Estimates, from a fitted model

For each compound: ML-estimated volume per atom [Å³ per atom]; ML-estimated thermal conductivity [W/mK]; ML-estimated heat of formation [eV/atom]; ML-estimated coefficient of linear thermal expansion [10⁻⁶/K]
tetragonal Dy2CdSi2 (P4/mbm, #127) = 21.2, 15.6, -0.71, 12
orthorhombic K3GdGe3H2O10 (Pnma, #62) = 14.89, 1.61, -2.17, 15
FeZnSc5O10 = 11.66, 5.8, -3.33, 7.8
Na2MnAlSi6N6O2 = 13.04, 6.7, -1.45, 5.6
AgC3FH6N4 = 10.37, 1.11, -0.05, 28
Cs5SnAs3 = 40.9, 0.53, -0.57, 29
SmCdCu4 = 16.00, 28.0, -0.23, 15
NaZnAs2HClO7 = 13.28, 1.54, -1.54, 18
orthorhombic CaGa2Ge3 (Cmc21, #36) = 21.2, 11.0, -0.30, 15
Yb5Ga17Ru4Si6 = 17.25, 11.5, -0.53, 13
LiCa4(GaN2)3 (Im-3m) = 13.26, 3.52, -0.90, 11
KHg2PO4 = 16.84, 1.06, -1.74, 24
Y5C3 = 21.3, 7.6, -0.51, 8
TlCu2As2O7 = 13.73, 2.30, -1.19, 11
Eu3Gd5O12 = 15.17, 3.58, -3.67, 8
TeH4B5F2 = 12.91, 2.18, -0.71, 27
BaMnSiO3F2 = 13.53, 1.96, -3.28, 14
HoW3Ga7 = 16.35, 12.0, -0.23, 10
Rb2AgRhF6 = 16.29, 0.95, -2.24, 20
SrLaAgSe3 = 26.8, 1.05, -1.76, 14
LaTeF = 23.8, 2.52, -2.99, 15
PrGa3Y4O12 = 13.56, 3.72, -3.31, 7.9
LiVGeO4 = 10.40, 4.55, -2.33, 10
Li13Al21Ni6 = 14.71, 63, -0.31, 19